Machine-learning estimates, not calculations

[ML-estimated r2SCAN+rVV10] Pbcn W2C(010) on Cmc21 Gd3GaO6(110) (remark: this method failed a lab check: work of separation): work of separation per unit area = 2.04 J m-2
[ML-estimated r2SCAN+rVV10] I4/mcm CuAl2(101) on I4/mmm K2HgO2(001) (remark: this method failed a lab check: work of separation): work of separation per unit area = 0.56 J m-2
[ML-estimated r2SCAN+rVV10] P63/mmc Tb(0001)/P-3m1 Pr2O3(01-11) interface (remark: this method failed a lab check: work of separation): work of separation per unit area = 1.76 J m-2
[ML-estimated r2SCAN+rVV10] P-6m2 WC(10-10)/Immm Li2PdO2(011) interface (remark: this method failed a lab check: work of separation): work of separation per unit area = 0.7 J m-2
[ML-estimated r2SCAN+rVV10] Im-3m W(111) on Pm-3m TbMg(110): work of separation per unit area = 3.17 J m-2
[ML-estimated r2SCAN+rVV10] Cmcm ZrTe5(010)/Fm-3m Co2FeSi(111) interface: work of separation per unit area = 1.82 J m-2
[ML-estimated r2SCAN+rVV10] Im-3m V(110)/Imma Zn2SnO4(010) [spinel (110)] interface (remark: this method failed a lab check: work of separation): work of separation per unit area = 4.75 J m-2
[ML-estimated r2SCAN+rVV10] C2/m Al2O3(100)/Fd-3m MgAl2O4(111) interface: work of separation per unit area = 1.73 J m-2
[ML-estimated r2SCAN+rVV10] Mo(110)/BaF2(110) (remark: this method failed a lab check: a work of adhesion's change between two substrates): interface separation energy = 0.53 J m-2
[ML-estimated r2SCAN+rVV10] Ir(111)/BiOCl(001) (remark: this method failed a lab check: a work of adhesion's change between two substrates): interface separation energy = 0.43 J m-2
[ML-estimated r2SCAN+rVV10] La(111) on BeAl2O4(100) (olivine structure) (remark: this method failed a lab check: a work of adhesion's change between two substrates): interface separation energy = 2.46 J m-2
[ML-estimated r2SCAN+rVV10] R-3m TlBiTe2(10-14)/Fm-3m KBr(100) interface: work of separation per unit area = 0.38 J m-2